Estimates, from a fitted model

Columns: ML-estimated thermal conductivity κ [W m⁻¹ K⁻¹]; ML-estimated shear modulus [GPa]
R-3m NdSCl | 1.5, 27.1
Rb4Be3O5 | 1.8, 18.8
In6Ag5Sb3Se16 | 0.40, 16.2
Ca4GaB3O10 | 2.4, 43.7
Rb2Li2ZnBr4Cl2 | 0.54, 8.3
TlFeTe2 | 1.3, 12.8
Ca2.94Fe0.06Al2Si3O12H0.28 | 6.0, 106
CdNd0.2S4Sc1.8 | 2.9, 26.8
TiGaCu | 14, 69
Co7Si8Rh | 5.0, 110
Sc2SSe2 | 3.0, 36.1
SrTaSe3 | 3.3, 16.5
NaAg4Au2 | 90, 26.1
Bi6P4Pt2S21 | 1.1, 18.4
LiNiTe | 19, 25.3
Ca2As2Se5 | 1.1, 18.7
AlGa3Sb4 | 14, 32.9
Cu3NbS3.86Se0.14 | 3.6, 25.4
In2GeSe | 2.7, 20.7
YSi0.1Al0.9Ni4 | 21, 67
TiB1.11O0.09Bi0.01 | 40, 182
Al4SnTe7 (#7) | 0.9, 13.8
Fm-3m Ca0.2Sr0.8F2 | 3.7, 35.8
LaIrSb | 4.0, 40.0
BaSr0.8Ca3.2O5 | 2.9, 61
As3Rb2 | 0.9, 8.9
CaYCoCdO5 | 2.1, 61
CsLuW2Mo3O17 | 1.6, 26.6
BeCsF6Ho | 1.5, 17.8
TmBr3 | 1.3, 8.9
SnC | 160, 97
Cs0.68Ag0.285Na0.015InTe2 (#122) | 0.41, 10.4